A fitted model's guesses for real and hypothetical materials (not first-principles results):

[ML-r2SCAN+rVV10] SiBAs [Imm2] (remark: without LO-TO splitting): top zone-centre optical mode = 752 cm-1
[ML-r²SCAN] ThWAsO [P4/nmm]: formation enthalpy = -1.88 eV/atom